Learned estimates of DFT results for known or invented materials (not first-principles results).

| crystal | functional | remark | DC dielectric constant |
|---|---|---|---|
| non-crystalline gallium tungsten lanthanum boron oxide (Ga0.3W0.27La0.24B0.19O1.905) | ML-DFT (r2SCAN) | a learned potential made the glass | 12 |
| non-crystalline Ga44.2O34.6N21.2 | ML-DFT (r2SCAN) | a learned potential made the glass | 12 |
| non-crystalline (B0.85La0.15)2O3 | ML-DFT (r2SCAN) | a learned potential made the glass | 6.8 |
| non-crystalline niobium magnesium zirconium oxide (Nb0.62Mg0.21Zr0.17O2.1) | ML-DFT (r2SCAN) | a learned potential made the glass | 21 |
| non-crystalline zirconium silicon aluminum oxide (Zr0.74Si0.16Al0.1O1.95) | ML-DFT (r2SCAN) | a learned potential made the glass | 18 |
| amorphous La57Ta43 oxide | ML-DFT (r2SCAN) | a learned potential made the glass | 22 |
| amorphous Hf49Al39Sr12 oxide | ML-DFT (r2SCAN) | a learned potential made the glass | 14 |
| non-crystalline tantalum niobium boron aluminum oxide (Ta0.46Nb0.39B0.09Al0.06O2.35) | ML-DFT (r2SCAN) | a learned potential made the glass | 18 |
| amorphous Ti55Ta39Nb6 oxide | ML-DFT (r2SCAN) | a learned potential made the glass | 25 |
| a-Ga-Ta-Ge (30 at.% Ta and 6 at.% Ge, balance Ga) | ML-DFT (r2SCAN) | a learned potential made the glass | 18 |
| non-crystalline indium yttrium germanium oxide (In0.72Y0.2Ge0.08O1.54) | ML-DFT (r2SCAN) | a learned potential made the glass | 16 |
| amorphous Hf76B20P4 oxide | ML-DFT (r2SCAN) | a learned potential made the glass | 15 |
| non-crystalline (Zr0.61Hf0.29Si0.1)O2 | ML-DFT (r2SCAN) | a learned potential made the glass | 20 |
| amorphous Ir44B35Cu21 oxynitride with 25% N | ML-DFT (r2SCAN) | a learned potential made the glass | 13 |
| non-crystalline Ag-Te-Sn (33 at.% Te and 20 at.% Sn, balance Ag) | ML-DFT (r2SCAN) | a learned potential made the glass | 28 |
| non-crystalline Si0.745C0.255:H (6 at.% H, density 2.130 g/cm³) | ML-DFT (r2SCAN) | a learned potential made the glass | 15 |
| non-crystalline Se-Ge-As (23 at.% Ge and 15 at.% As, balance Se) | ML-DFT (r2SCAN) | a learned potential made the glass | 9 |
| amorphous Pb17Se44Te39 | ML-DFT (r2SCAN) | a learned potential made the glass | 30 |
| non-crystalline hafnium zinc tin oxide (Hf0.48Zn0.46Sn0.06O1.54) | ML-DFT (r2SCAN) | a learned potential made the glass | 17 |
| non-crystalline calcium magnesium titanium oxide (Ca0.37Mg0.36Ti0.27O1.27) | ML-DFT (r2SCAN) | a learned potential made the glass | 15 |
| non-crystalline C-B-Zr (5 at.% B and 5 at.% Zr, balance C, density 3.424 g/cm³) | ML-DFT (r2SCAN) | a learned potential made the glass | 11 |
| non-crystalline Bi25.9Al11.2Ba7.6O39.9N15.5 | ML-DFT (r2SCAN) | a learned potential made the glass | 19 |
| non-crystalline Se3S7 | ML-DFT (r2SCAN) | a learned potential made the glass | 5.4 |
| non-crystalline Te-Zr-Y-O (cation ratio Te:Zr:Y = 76:12:12) | ML-DFT (r2SCAN) | a learned potential made the glass | 19 |
| amorphous In36Se48Te16 | ML-DFT (r2SCAN) | a learned potential made the glass | 20 |
| non-crystalline B26.8Zr17.9O13.8N41.5 | ML-DFT (r2SCAN) | a learned potential made the glass | 16 |
| a-Pd-Ti (48 at.% Ti, balance Pd, density 2.320 g/cm³) | ML-DFT (r2SCAN) | a learned potential made the glass | 17 |
| amorphous Hf42Al26La25Ta7 oxide | ML-DFT (r2SCAN) | a learned potential made the glass | 18 |
| non-crystalline tin magnesium silicon indium oxide (Sn0.67Mg0.14Si0.13In0.06O1.83) | ML-DFT (r2SCAN) | a learned potential made the glass | 13 |
| non-crystalline titanium niobium lanthanum oxide (Ti0.47Nb0.44La0.09O2.175) | ML-DFT (r2SCAN) | a learned potential made the glass | 28 |
| non-crystalline Ge-Se-S (23 at.% Se and 15 at.% S, balance Ge) | ML-DFT (r2SCAN) | a learned potential made the glass | 21 |
| non-crystalline (Al0.64La0.36)2O3 | ML-DFT (r2SCAN) | a learned potential made the glass | 15 |